Note: every value here is a machine-learned estimate of the named method's result; none was calculated or measured. Some random noise has been added.

The predicted pair dissociation energy (energy needed to split the neutral pair into isolated neutral defects) for Nb at an interstitial site and one Cl atom in an interstitial position side by side in rock-salt MgO, using ML-predicted HSE06, is 6.2 eV.
The value we adopt for the ML-predicted HSE06 pair dissociation energy (energy needed to split the neutral pair into isolated neutral defects) of the defect formed when a vacant Ce site captures one C atom in an interstitial position in fluorite CeO2 is about 3.8 eV.
Note on Ru at an interstitial site immediately neighbouring the Mo interstitial in monoclinic HfO2: neutral-state binding energy with ML-predicted HSE06 is 0.96 eV.
Entry for the Al_i defect at the buried interface of YZn3-covered Si(110) (remark: an idealized interface): ML-predicted r2SCAN segregation energy (dopant energy at the best interface site minus that inside the semiconductor) = -2.3 eV.
Property: work of separation after relaxation; system: the Na(110)/ruthenium diboride-type OsB2(110) boundary decorated with B at a dose of 9.0e14 cm^-2 (remark: this method has passed no lab check, and failed one on pairs that react); ML-predicted r2SCAN+rVV10 value: 2.1 J/m².
For a system consisting of interstitial B adjacent to the In_Ge substitutional defect in SiGe, the ML-predicted HSE06 defect binding energy (pair and separate parts all uncharged, positive means bound) is about 1.8 eV.
The table lists the ML-predicted r2SCAN dopant segregation energy (best interface site relative to the semiconductor interior, negative if the interface is preferred) for one Mg atom in place of a host Ge atom at the interface that Ge(001) forms with HfW2 (remark: an idealized interface) as about -1.7 eV.
For the interfacial segregation energy (energy at the preferred interface site, taking the semiconductor interior as zero) of one W atom in an interstitial position in the interfacial region of ZrW2 (relaxed from COD 1540828)/Si(111) (remark: an idealized interface), ML-predicted r2SCAN yields -2.21 eV.
The value we adopt for the ML-predicted HSE06 binding energy (drop in energy from two distant neutral defects to one neutral pair) of the Ca_Ge substitutional defect next to La on the Ge sublattice in germanium is about 2.25 eV.
Modelling the C_F substitutional defect and the B_i defect side by side in fluorite CaF2 with ML-predicted HSE06, one finds that the neutral binding energy (referenced to the two isolated neutral defects, positive if pairing is favoured) is 6.31 eV.
